compound	functional	remark	n-type Schottky barrier height [eV]
monolayer α-In2Se3 (octahedral In down) on IrO2(110)	ML-r2SCAN+rVV10 with HSE06 band edges	this method failed a lab check	0.13
ML h-BN/In(001) interface	ML-r2SCAN+rVV10 with HSE06 band edges	this method failed a lab check	2.61
monolayer α-In2Se3 (tetrahedral In down) on 1T-TaSe2	ML-r2SCAN+rVV10 with HSE06 band edges	this method failed a lab check	0.92
ML ZrNCl/Sn(101) interface	ML-r2SCAN+rVV10 with HSE06 band edges	this method failed a lab check	0.18
ML MoSi2N4/Al(110) interface	ML-r2SCAN+rVV10 with HSE06 band edges	this method failed a lab check	0.23
monolayer WSSe (S side down) on Mg(0001)	ML-r2SCAN+rVV10 with HSE06 band edges	this method failed a lab check	0.34
monolayer PtS2 on NiAl(110)	ML-r2SCAN+rVV10 with HSE06 band edges	this method failed a lab check	1.22
ML MoSi2N4/Zn(10-10) interface	ML-r2SCAN+rVV10 with HSE06 band edges	this method failed a lab check	0.55
ML arsenene/ZrSiS interface	ML-r2SCAN+rVV10 with HSE06 band edges	this method failed a lab check	1.26
ML GaTe/Sn(101) interface	ML-r2SCAN+rVV10 with HSE06 band edges	this method failed a lab check	0.62
ML Bi2Te3/Os(10-10) interface	ML-r2SCAN+rVV10 with HSE06 band edges	this method failed a lab check	-0.48
ML GaSe/AuIn2(111) interface	ML-r2SCAN+rVV10 with HSE06 band edges	this method failed a lab check	0.77